{"compound": "rhombohedral Y4Se3", "space_group": "R-3m", "method": "ML-r2SCAN+rVV10", "interband ε2 (0.5 eV)": 64}